Machine-learning estimates, not calculations

compound; symmetry; case; theory; remark; result
Pt (platinum); Fm-3m; Hf–vacancy pair moving on the Pt sublattice, fcc; ML-r²SCAN; -; migration barrier 1.63 eV
monoclinic HfO2; P21/c; Ba on Hf's site next to O on Hf's site; estimated HSE06; shallow levels aren't counted; (5−/6−) charge transition level above the VBM 4.94 eV
InGaZnO4 (indium gallium zinc oxide); P2/m; Fe–vacancy complex (Fe_i–Vac_O), ordered arrangement of the alloy atoms; estimated HSE06; -; pairing energy (Fermi level at the conduction band minimum, positive if bound) 0.67 eV
monoclinic zirconium(IV) oxide; -; Na–K complex (Na_Zr–K_Zr); ML-predicted HSE06; shallow levels aren't counted; (0/2−) charge transition level above the VBM 1.25 eV
zinc-blende indium monophosphide; F-43m; Na–Si complex (Na_i–Si_In); ML-predicted HSE06; -; pairing energy (Si_In^{+} + Na_i^{+} → (Si_In–Na_i)^{2+}, positive if bound) -0.4 eV
diamond cubic elemental silicon; -; Na–Cl complex (Na_i–Cl_Si); ML-estimated HSE06; shallow levels aren't counted; (+/0) charge transition level above the VBM 0.85 eV
zinc-blende gallium monoarsenide; -; C–Ca complex (C_i–Ca_Ga); ML-HSE06; -; pairing energy (Ca_Ga^{-} + C_i^{2+} → (Ca_Ga–C_i)^{+}, positive if bound) 1.11 eV
4H-carborundum; -; Ta–S complex (Ta_C–S_C); ML-predicted HSE06; -; pairing energy (neutral pair from neutral constituents, positive if bound) 0.75 eV
alpha-Al2O3; R-3c; As on O's site next to Si on Al's site; ML-predicted HSE06; shallow levels aren't counted; (3+/2+) charge transition level below the CBM 6.7 eV
B1 magnesium monoxide; -; Ti–P complex (Ti_Mg–P_Mg); ML-HSE06; -; pairing energy (neutral pair from neutral constituents, positive if bound) 1.17 eV
cubic diindium trioxide; -; Y–Hf complex (Y_In–Hf_In); ML-estimated HSE06; -; pairing energy (Hf_In^{+} + Y_In^{0} → (Hf_In–Y_In)^{+}, positive if bound) 0.07 eV
tetragonal strontium titanium trioxide; -; Te–Mn complex (Te_O–Mn_Ti); estimated HSE06; -; pairing energy (Mn_Ti^{-} + Te_O^{0} → (Mn_Ti–Te_O)^{-}, positive if bound) 0.44 eV